# Surrogate-model predictions for known or invented materials (not simulated directly)

We ran ML-DFT (r2SCAN) on InAl2N3 (Cm) and found that its optical anisotropy Δn is 0.064.
We ran ML-r2SCAN+rVV10 shifted to the HSE06 gap on GaHfSe3 (C2/m) and found that its estimated absorption edge offset above Eg is 0.413 eV.
We ran ML-DFT (r2SCAN) on Mn2Cr (Cmcm) and found that its interband part of Im ε(ω) at a photon energy of 1.5 eV is 16.2.
We ran ML-r2SCAN+rVV10 shifted to the HSE06 gap on RbPTe6 (Pca21) and found that its estimated absorption edge offset above Eg is 0.138 eV.